Estimated by a model fitted to DFT

crystal, method, remark, work of separation [J/m²]
interface between K(110) and VSi2(0001), estimated r2SCAN+rVV10, "this method has passed no lab check, and failed one on pairs that react", 0.81
half-Heusler LiZnN(100)/cubic CaO(100) junction, estimated r2SCAN+rVV10, -, 1.65
rhombohedral TlBiS2(01-12)/tetragonal ZnGeAs2(100) junction, estimated r2SCAN+rVV10, -, 0.71
wurtzite-derived Zn2PN3(100)/HfO2(010) [Pbca] junction, estimated r2SCAN+rVV10, -, 2.85
interface between RuAl(110) and Ta2C(01−12), estimated r2SCAN+rVV10, "this method has passed no lab check, and failed one on pairs that react", 3.96
I4/mmm Hf3Te2(001) on C2/m TiO(201), estimated r2SCAN+rVV10, -, 0.75
Cc Cu2SiS3(010) on Pm-3m BaZrO3(110), estimated r2SCAN+rVV10, -, 1.51
tetragonal MnPd(110)/fluorite-type HgF2(110) junction, estimated r2SCAN+rVV10, this method failed a lab check: work of separation, 2.55